Q: What does ML-r2SCAN give for Se in dilute solid solution in bcc magnesium?
A: The heat of solution from its element is -0.89 eV.

Task: estimate the ML model of the study of a defect (r2SCAN+rVV10, against HSE06's band edges, with one trapped carrier's self-interaction removed) result for a F atom occupying a S lattice site in tetragonal CdZn$_{4}$S$_{5}$ [No. 82] (remark: further charges may be stable).
Answer: defect's formation energy in mid-gap, under the growth that favours it 0.93 eV

Q: What does ML-r2SCAN give for a (11$\bar{2}$0) slab of trigonal YMgNi$_{2}$Si$_{2}$ [No. 164]?
A: The work function is 4.13 eV.

Q: What does ML-r2SCAN+rVV10 with HSE06 band edges give for BaS$_{3}$ (101) [P$\bar{4}$2$_{1}$m] on top of MgS (100) [Fm$\bar{3}$m]?
A: The valence offset (film less substrate) is 0.46 eV.

Q: What does ML-r2SCAN give for hexagonal CrO$_{3}$ (chromium trioxide) [No. 183]?
A: The electronic permittivity by r2SCAN is 4.33.

Task: estimate the ML-r2SCAN result for an amorphous SiO$_{2}$–HfO$_{2}$ dielectric stack incorporating a layer of Mo–V–O with cation fractions of 50% Mo and 50% V (remark: a learned potential made the glass; this method failed a lab check; the HfO2 is largely crystalline).
Answer: threshold shift -0.246 V

Q: What does ML-r2SCAN give for rhombohedral Zr$_{2}$Hf$_{2}$WC$_{5}$ [No. 160]?
A: The shear modulus is 200 GPa.

Q: What does ML-r2SCAN give for hexagonal GeAs$_{2}$Te$_{4}$ [No. 186]?
A: The static dielectric constant is 177.

Task: estimate the ML-RPBE result for a (001) slab of tetragonal MgAg [No. 123].
Answer: adsorption energy of O by RPBE -1.30 eV

Task: estimate the ML-r2SCAN+rVV10 result for rhombohedral BiCl$_{3}$ (bismuth chloride) [No. 167].
Answer: bulk modulus 18.7 GPa

Q: What does ML-r2SCAN give for a (131) slab of monoclinic MnV$_{2}$Se$_{4}$ [No. 12]?
A: The adsorption energy of H by r2SCAN is 0.54 eV.

Q: What does ML-r2SCAN+rVV10 with HSE06 band edges give for a Tb atom occupying an In lattice site in tetragonal AgCa$_{2}$InTe$_{4}$ [No. 121] (in the growth environment that most promotes this defect) (remark: further charges may be stable)?
A: The formation energy with Fermi level in mid gap is 1.05 eV.